Surrogate-model predictions

surrogate r2SCAN+rVV10 predicts that Fe3Al2Si4 (001) [Cmcm] with a NiB (010) [Cmcm] overlayer has an interface separation energy of 3.69 J/m2.